Approximate values from a learned model for known or invented materials (not first-principles results):

cubic cesium lead bromide (100)/bismuth tantalate (010) interface by ML-r2SCAN+rVV10 (remark: this method failed a lab check) => work of separation 0.59 J/m^2
I4/mcm RbN3(112) on Fm-3m BaSe(100) by ML-r2SCAN+rVV10 (remark: this method failed a lab check) => work of separation 0.40 J/m^2
nickel(II) sulfide (10-11)/Cu3Al(001) interface by ML-r2SCAN+rVV10 (remark: this method failed a lab check) => work of separation 1.92 J/m^2
dimolybdenum nitride (100)/InGaSb2(001) [zincblende (100)] interface by ML-r2SCAN+rVV10 (remark: this method failed a lab check) => work of separation 1.82 J/m^2
yttrium oxyorthogermanate (20-1)/Y4C5(100) interface by ML-r2SCAN+rVV10 (remark: this method failed a lab check) => work of separation 1.49 J/m^2
sodium(110)/Sb2Te(0001) interface by ML-r2SCAN+rVV10 (remark: this method failed a lab check) => work of separation 0.82 J/m^2
P-6m2 NbN(10-10) on Fm-3m Pt(100) by ML-r2SCAN+rVV10 (remark: this method failed a lab check) => work of separation 2.87 J/m^2
copper zinc silicon sulfide (010)/tungsten disilicide (001) interface by ML-r2SCAN+rVV10 (remark: this method failed a lab check) => work of separation 1.12 J/m^2
P63/mmc Nb2AlC(10-10) on Fd-3m La2Sn2O7(100) by ML-r2SCAN+rVV10 (remark: this method failed a lab check) => work of separation 2.19 J/m^2
titanium hydride (101)/4H silicon carbide (0001)A interface by ML-r2SCAN+rVV10 (remark: this method failed a lab check) => work of separation 3.21 J/m^2
lutetium monosulfide (100)/nickel arsenide (10-11) interface, fit 3 by ML-r2SCAN+rVV10 (remark: this method failed a lab check) => work of separation 2.21 J/m^2
potassium sulfide (110)/hexagonal molybdenum ditelluride (0001) interface by ML-r2SCAN+rVV10 (remark: this method failed a lab check) => work of separation 0.27 J/m^2
niobium arsenide (001)/lead iodide (0001) [4H polytype] interface by ML-r2SCAN+rVV10 (remark: this method failed a lab check) => work of separation 1.41 J/m^2
copper dialuminide (101)/ε-GaSe(0001) interface by ML-r2SCAN+rVV10 (remark: this method failed a lab check) => work of separation 0.30 J/m^2
yttrium oxyfluoride (0001)/yttrium iodide (0001) interface by ML-r2SCAN+rVV10 (remark: this method failed a lab check) => work of separation 0.22 J/m^2
Cr3C(010)/ditungsten carbide (010) interface by ML-r2SCAN+rVV10 (remark: this method failed a lab check) => work of separation 6.52 J/m^2
sodium bromide (100)/orthorhombic perovskite barium titanate (010) interface by ML-r2SCAN+rVV10 (remark: this method failed a lab check) => work of separation 0.55 J/m^2
calcium(110)/indium phosphide (110) interface by ML-r2SCAN+rVV10 (remark: this method failed a lab check) => work of separation 2.07 J/m^2
strontium sulfide (100)/chromium dioxide (110) interface, fit 4 by ML-r2SCAN+rVV10 (remark: this method failed a lab check) => work of separation 0.79 J/m^2
Fm-3m CaS(100) on Pnma YFeO3(110) by ML-r2SCAN+rVV10 (remark: this method failed a lab check) => work of separation 0.98 J/m^2
SrAg5(11-21)/titanium monosilicide (110) interface by ML-r2SCAN+rVV10 (remark: this method failed a lab check) => work of separation 1.86 J/m^2
LaZn(111)/CaZnF4(112) interface by ML-r2SCAN+rVV10 (remark: this method failed a lab check) => work of separation 1.58 J/m^2
iron(111)/silver orthosilicate (101) interface by ML-r2SCAN+rVV10 (remark: this method failed a lab check) => work of separation 3.01 J/m^2
indium phosphide (100)/AgLaOS(001) interface, fit 2 by ML-r2SCAN+rVV10 (remark: this method failed a lab check) => work of separation 1.70 J/m^2